Crystal  Space group  Case  Functional  Remark  Result
RbSbS2  C2/c  Sb_i center  ML-HSE06  further charges may be stable  transition level above valence band (+1/0) 1.03 eV
TaPt3 on GaSb(001)  -  -  ML-r2SCAN  -  interface energy 0.65 J/m²
InSb (111)A deposited on SnO2 (101)  -  -  ML-r2SCAN+rVV10 with HSE06 band edges  -  valence offset (film less substrate) 3.03 eV
CaScGaMoO8  Pbcn  -  ML-r2SCAN+U  -  shear modulus 46.3 GPa
zinc sulfide  F-43m  S_i center  ML-r2SCAN with HSE06 band edges  further charges may be stable  transition level above valence band (+1/0) 0.68 eV
K2SbWO6  R-3  -  ML-r2SCAN  -  resistivity at 300 K 26.5 μΩ cm
platinum  -  dilute Cu solute  ML-r2SCAN  -  heat of solution from its element -0.45 eV
AgNa2RbO2  Pnnm  -  ML-r2SCAN  -  hole mass 7.4 m_e
C18H16BrNO4  P21  -  ML-r2SCAN+rVV10  -  predicted band gap 3.09 eV
PtPd3Si4  Imm2  -  ML-r2SCAN  without LO-TO splitting  highest zone-center phonon frequency 413 cm⁻¹
single-layer HfS2 contacted by Bi (01-12)  -  -  ML-r2SCAN+rVV10 with HSE06 band edges  this method failed a lab check  electron barrier 0.26 eV
Be4MgSe2S3  Imm2  -  ML-r2SCAN and r2SCAN+rVV10  -  electronic permittivity 4.96
LaGaO3/YSc0.25In0.75O3 interface grown on KTaO3(001)  -  -  an ML model of a dielectric-dependent hybrid + spin-orbit coupling  this method failed a lab check  hole barrier from the first layer into the second -0.02 eV
cesium manganate  Pnma  -  ML-r2SCAN+U  -  mean electron effective mass 6.5 electron masses
GaTiTaO6  Pna21  -  ML-HSE06, on the structure from r2SCAN  -  electronic permittivity 4.89
In0.4375Ga0.5625As/In0.625Al0.25Ga0.125As0.25P0.75 interface grown on InP(001)  -  -  ML-HSE06 + spin-orbit coupling  this method failed a lab check  electron barrier from the first layer into the second 0.52 eV
Al6Mg3Ba2O14  P2/m  -  ML-r2SCAN  -  static dielectric constant 10.4
SbPd3S8  C2/m  -  ML-r2SCAN, quasi-harmonic to first order  -  mean linear thermal expansion at 300 K by r2SCAN 11.2 10⁻⁶/K
PdCoO2 on diamond(001)  -  -  ML-r2SCAN with HSE06 band edges  this method failed a lab check  electron barrier 3.54 eV
R-3m BaTiF6(01-12) on P42/ncm AuI(001), fit 2  -  -  ML-r2SCAN+rVV10  this method failed a lab check  work of separation 0.17 J/m²
ZnS (110) with a CaGe overlayer  -  -  ML-r2SCAN with HSE06 band edges  this method failed a lab check  electron barrier 0.82 eV
magnesium orthosilicate  Pma2  (100) face  ML-r2SCAN+U  -  surface energy 1.23 J/m²
Al2Te4O11  P21/c  -  ML-r2SCAN  -  formation energy -1.73 eV per atom
CuRh2Sr3  Pnma  (101) face  ML-r2SCAN  -  work function 2.35 eV